compound; symmetry; case; theory; remark; result
ZnSnAs2 (zinc tin arsenide); I-42d; (110) face; ML-DFT (r2SCAN); -; adsorption energy of OH by r2SCAN 0.02 eV
Ca2F9PbRb3; P-3m1; (0001) face; ML-DFT (r2SCAN); -; surface energy 0.36 J/m2
a-Sr0.9Si0.1Se1.1–GaN interface; -; -; ML-r2SCAN with hybrid band edges; "a learned potential made the glass; this method failed a lab check"; electron barrier 1.17 eV
In0.4375Al0.5625As0.75Sb0.25/GaAs on InP(110); -; -; ML-HSE06+SOC; this method failed a lab check; hole barrier from the first layer into the second -0.06 eV
hexagonal Mg(0001)/cubic SrTe(100); -; -; ML-r2SCAN+rVV10 with HSE06 band edges; this method failed a lab check; electron barrier 0.64 eV
HRh3S11Sb3V; P1; -; ML-r2SCAN+rVV10; -; predicted band gap 0.63 eV
crystalline Cr–a-HfSiO4 interface; -; -; ML-DFT (r2SCAN); a learned potential made the glass; unrelaxed work of separation 2.23 J/m²
film of zircon-type ZrSiO4(100) on cubic BN(110); -; -; ML-r2SCAN+rVV10; this method failed a lab check; work of separation 1.16 J/m²
amorphous Sn18.4In8Zr5.9Ge2.4O65.3; -; -; ML-r2SCAN+rVV10; a learned potential made the glass; Young's modulus 122 GPa
Au2F12LaY; P4/ncc; -; ML-r2SCAN+rVV10; -; energy of formation -2.83 eV/atom
Cu4FeGa4Lu4O20Zn3; Cm; -; ML-r2SCAN+U; -; predicted band gap 0.50 eV
tetragonal PrOI(001)/rhombohedral AlF3(10-11) interface; -; -; ML-r2SCAN+rVV10 with HSE06 band edges; 4f levels left out; valence offset (film less substrate) 6.36 eV
Cu(001) on TiO2(001) (brookite structure); -; -; ML-r2SCAN+rVV10; this method failed a lab check; work of separation 1.13 J/m²
amorphous Si28.6B5.4Ti2.2O51.6N12.1; -; -; ML-DFT (r2SCAN); a learned potential made the glass; static dielectric constant 4.90
Hf; P63/mmc; dilute Zr solute; ML-DFT (r2SCAN); -; heat of solution from its element 0.12 eV
Al4CdS7; P21; -; ML-HSEsol; -; predicted band gap 4.02 eV
amorphous germanium-tellurium-selenium (28 at.% Ge, 63 at.% Te and 9 at.% Se); -; -; ML-r2SCAN+rVV10; a learned potential made the glass; density 5.27 g/cm³
Ta-terminated TaN(10−12) (tungsten carbide structure) covered by Ba(110); -; -; ML-r2SCAN+rVV10; this method failed a lab check; work of separation 1.96 J/m²
MoOsRuTe10W2; P-6m2; -; ML-r2SCAN+rVV10; -; hole mass 1.01 m_e
BeNiP; Cm; -; ML-DFT (r2SCAN); -; plasma frequency 3.06 eV
BaLaO5Sb; P21/c; (110) face; ML-DFT (r2SCAN); -; ionization energy 4.85 eV
C20H12CuN2O4; C2/c; -; ML-r2SCAN+rVV10; -; energy of formation -0.15 eV/atom
YRh3B; Pm-3m; -; ML-DFT (r2SCAN); -; mean linear thermal expansion at 300 K 8.3 ppm/K
amorphous Si24.7La9.2Sr1.4O64.7; -; -; ML-DFT (r2SCAN); a learned potential made the glass; formation energy -3.16 eV/atom